Calculated results with some random noise added

Within approximate r2SCAN, mobile interstitial Br [-1] in In2O3 (bixbyite) (remark: In r2SCAN a form with the displaced host atom further from the guest, or the host further rearranged, lies up to 0.3 eV below the lowest compact form) is found to have a kinetic barrier to long-range diffusion (in all three dimensions) of 1.03 eV.
Within approximate HSE06, mobile interstitial Zr carrying total charge +4 in SiC (F-43m) (3C) (remark: In r2SCAN a form with the displaced host atom further from the guest, or the host further rearranged, lies up to 0.5 eV below the lowest compact form) is found to have a rate-limiting migration barrier (in all three dimensions) of 2.76 eV.
Cl atom at an interstitial site, q = -1 in CaF2 (fluorite-type) was studied in approximate HSE06 (remark: In r2SCAN a form with the displaced host atom further from the guest, or the host further rearranged, lies up to 0.5 eV below the lowest compact form; The lowest form's or the saddle's largest moves, in the smaller cell and then in HSE06, add up to over 0.8 Å, so HSE06's value is less sure), where its migration barrier (in all three dimensions) equals 0.59 eV.
F atom at an interstitial site carrying total charge -1 in InGaZnO4 (ordered crystalline) was studied in approximate r2SCAN, where its long-range migration barrier (along [0 1 0]) equals 0.32 eV.